Approximate values from a learned model (not first-principles results)

formula, space group, system, method, vacuum work function [eV]
Cr₂Fe₃Zn, P3̄m1, (011̄4)-oriented surface, ML-r2SCAN meta-GGA, 4.55
Mg₅CBi₂, I4̄m2, (114)-oriented surface, ML-r2SCAN+rVV10, 3.95